## amorphous Si0.79Sc0.21O1.895
ML-r2SCAN results
remark: a learned potential made the glass
E_form: -3.0 eV per atom

## hexagonal Pm (0001)/trigonal BaMg2P2 (10-11)
ML-r2SCAN+rVV10 results
remark: this method failed a lab check
work of separation: 1.2 J/m2

## P4/mmm TiAlN2(001) [rock salt (100)] on P63/m PrBr3(10-10)
ML-r2SCAN+rVV10 with HSE06 band edges results
remark: this method failed a lab check; 4f levels left out
ΦBn: 0.5 eV

## Cd7 S1 Se5 Te2 Zn1 [R3m, #160]
ML-r2SCAN and r2SCAN+rVV10 results
high-frequency dielectric constant ε∞: 6.8

## orthorhombic BaAu2P4 (001)/rhombohedral Ni3Se2 (01-12)
ML-r2SCAN+rVV10 results
remark: this method failed a lab check
work of separation: 1.2 J/m2

## In0.1875Al0.8125As0.625P0.375/Al0.5Ga0.5As on GaAs(001)
ML-HSE06+SOC results
remark: this method failed a lab check
valence band discontinuity ΔEv (positive if higher in In0.1875Al0.8125As0.625P0.375): -0.3 eV

## hydrogen in aluminum at 900 K
ML-r2SCAN results
intergranular segregation free energy: -0.2 eV

## Ba1 Cr2 Te4 [Pmmn, #59]
ML-r2SCAN results
bulk modulus K: 38 GPa

## In3 O6 V1 [R-3, #148]
ML-r2SCAN+U results
remark: without LO-TO splitting
maximum zone-center phonon frequency (no LO-TO splitting): 652 cm^-1

## Cu5 Mn1 [C2/m, #12]
ML-r2SCAN results
ωp: 6.2 eV

## V3Ge on Si(111), with segregated In
ML-r2SCAN with HSE06 band edges results
remark: this method failed a lab check
ΦBn: 0.4 eV

## amorphous Ga0.53B0.33Ti0.14O1.57
ML-r2SCAN+rVV10 results
remark: a learned potential made the glass
Young's modulus E: 86 GPa

## C22H24CuN6O10 [P-1, #2], (001) slab
ML-r2SCAN results
valence band maximum below the vacuum level: 5.5 eV

## Os2 Si2 Th1 [I4/mmm, #139], (001) slab
ML-PBEsol results
vacuum work function: 2.7 eV

## Mn1 Ru4 Si3 [R3, #146], neutral Si vacancy defect, Si-rich
ML-r2SCAN results
defect formation enthalpy ΔHf: 3.1 eV

## B2 Ca3 N4 [Cmce, #64]
ML-r2SCAN results
modulus of rigidity: 41 GPa

## largely disordered CrHf on amorphous HfO2 with 2 O/nm² between them
ML-r2SCAN results
remark: a learned potential made the glass; this method failed a lab check
EWF: 3.6 eV

## LiIn2Bi3SBr10 [P3m1]
ML-r2SCAN+rVV10 results
electron effective mass m*: 0.6 m0

## monolayer PtS2 on ZrSiTe
ML-r2SCAN+rVV10 results
unrelaxed interfacial cleavage energy: 0.3 J/m2

## Hf2Ni–GaP (110) interface
ML-r2SCAN results
interface energy E_int: -0.3 J/m2

## hexagonal CdS (0001)B/tetragonal GeO2 (110) heterostructure
ML-r2SCAN+rVV10 with HSE06 band edges results
valence band discontinuity ΔEv (positive if higher in CdS): 2.0 eV

## CaSc2O4 (calcium scandate) [Cmcm, #63]
ML-r2SCAN+rVV10 results
bulk modulus K: 166 GPa

## Ge1 O7 Sb2 [C2/c, #15], temperature: 300
ML-r2SCAN+rVV10 results
direction-averaged phonon thermal conductivity of the isotopically pure crystal at room temperature from the Boltzmann transport equation with r2SCAN: 15 W/m·K

## amorphous 48SiO<sub>2</sub>·37HfO<sub>2</sub>·15ZrO<sub>2</sub>
ML-r2SCAN results
remark: a learned potential made the glass
static relative permittivity εr: 10